According to ML-r²SCAN, Ba2LaBiO6 (R-3) has a phonon free energy at 600 K of -121 meV per atom. At the ML-r2SCAN+rVV10 shifted to the HSE06 gap level, CaB2H6 (R3m) shows an optical constant n at 589 nm of 1.78.